Output of a DFT surrogate for materials that may not exist (not calculations)

We ran ML-r2SCAN+rVV10 with HSE06 band edges on Ru4Si3(010) (Pnma) deposited on silver metagermanate (011) (P212121) (remark: this method failed a lab check) and found that its electron barrier is -0.08 eV.

When silver subfluoride (10-10) (P-3m1) deposited on alumina(100) (C2/m) is calculated with ML-r2SCAN+rVV10 with HSE06 band edges (remark: this method failed a lab check), the electron barrier is 3.71 eV.

When P21/m HfTe3(001) on F-43m GaN(110), fit 2 is calculated with ML-r2SCAN+rVV10 with HSE06 band edges (remark: this method failed a lab check), the electron barrier is 1.85 eV.

We ran ML-r2SCAN+rVV10 with HSE06 band edges on ruthenium(0001) (P63/mmc) deposited on boron arsenide (110) (F-43m) (remark: this method failed a lab check) and found that its electron barrier is 1.21 eV.

We ran ML-r2SCAN+rVV10 with HSE06 band edges on Sc3InN(110) (Pm-3m) deposited on cadmium selenide (11-20) (P63mc) (remark: this method failed a lab check) and found that its electron barrier is -0.24 eV.

When aluminum(100) (Fm-3m) deposited on aluminum phosphide (110) (F-43m) is calculated with ML-r2SCAN+rVV10 with HSE06 band edges (remark: this method failed a lab check), the electron barrier is 0.61 eV.

When tantalum nitride (10-10) (P-6m2) deposited on barium nickelate (11-20) (P63/mmc) is calculated with ML-r2SCAN+rVV10 with HSE06 band edges (remark: this method failed a lab check), the electron barrier is 0.38 eV.

We ran ML-r2SCAN+rVV10 with HSE06 band edges on gold(111) (Fm-3m) deposited on Sr2GeSe4(010) (Ama2) (remark: this method failed a lab check) and found that its electron barrier is 1.39 eV.